Estimated by a model fitted to DFT

| Compound | Functional | Work of separation [J/m²] |
|---|---|---|
| hcp Er(10-10)/monoclinic NbSb2(20-1) interface | ML-estimated r2SCAN+rVV10 | 2.57 |
| cubic Mo3Si(100)/NiAs-type RhTe(10-10) interface | ML-estimated r2SCAN+rVV10 | 2.78 |
| tetragonal MgH2(100)/rhombohedral LaAlO3(11-20) interface | ML-estimated r2SCAN+rVV10 | 1.91 |
| cubic TaN(100)/D03 LaMg3(111) interface | ML-estimated r2SCAN+rVV10 | 2.08 |